ML estimates for real and hypothetical materials (not first-principles results).

Compound & Symmetry & System & Method & Remark & Result \\
\hline
Co(0001)/molybdite-type MoO3(100) interface & - & - & ML-r²SCAN+rVV10 with HSE06 band edges & - & electron barrier 0.36 eV \\
ordered Mg0.5Zn0.5BeTe2 & P2_1 & - & ML-r²SCAN and r²SCAN+rVV10 & - & static dielectric constant 8.7 \\
Ga2Zr5La & P4/mmm & - & ML-r²SCAN & - & formation energy -0.27 eV/atom \\
α-Li3N(10-10)/cubic InP(100) heterostructure, fit 2 & - & - & ML-r²SCAN+rVV10 with HSE06 band edges & - & valence offset (film less substrate) 0.10 eV \\
amorphous Si45Hf31Sr24 oxide & - & - & ML-r²SCAN & a learned potential made the glass & static dielectric constant 9.8 \\
melt-quenched amorphous Fe62Co24Ta14 & - & - & ML-r²SCAN & a learned potential made the glass; the modulus is about 15% above a fully relaxed glass's & Young's modulus 158 GPa \\
glassy GeO2-Bi2O3-Al2O3 (molar ratio 84.4:10.4:5.2) & - & - & ML-r²SCAN+rVV10 & a learned potential made the glass & formation energy -1.77 eV/atom \\
TbB2P2IrSe9 & Pmmn & evaluated at temperature T = 300 K & ML-r²SCAN+rVV10 & - & isotopically pure lattice thermal conductivity 1.30 W/(m K) \\